ML-r2SCAN with hybrid band edges gives amorphous Dy0.7Hf0.3O1N0.43 on GaN (remark: a learned potential made the glass; this method failed a lab check; 4f levels left out) an electron barrier height of 1.08 eV.

ML-r2SCAN meta-GGA predicts that the (001) surface of Ta3P3WN in P-4m2 has a surface energy of 1.03 J m-2.

ML-r2SCAN+rVV10 predicts that the monolayer WSe₂/Au(110) interface has a rigid work of separation of 0.75 J m-2.

an ML model of a dielectric-dependent hybrid + SOC gives β-Al1.25Ga0.75O3/β-Al0.5In0.5GaO3 on β-Al0.75In0.5Ga0.75O3(001) (remark: this method failed a lab check) a valence band offset E_v(β-Al₁.₂₅Ga₀.₇₅O₃) − E_v(β-Al₀.₅In₀.₅GaO₃) of -0.34 eV.

ML-GGA-PBEsol predicts that a (112) slab of Y₂MgHfN in P4/mmm has a work function of 3.32 eV.

ML-r2SCAN with HSE06 band edges gives an Y-on-Ta antisite (YTa) in Y₁₁Ta₅O₂₈ in C2/m (remark: further charges may be stable) a (+/0) donor level above the valence band of 0.22 eV.

ML-r2SCAN meta-GGA predicts that a (100) slab of GeHf₃O in Pm3̄m has a fluorine adsorption energy calculated with the r²SCAN functional of -2.45 eV.

ML-r2SCAN meta-GGA gives TiCoCu₆PdPt in P4̄m2 a rigidity modulus of 67 GPa.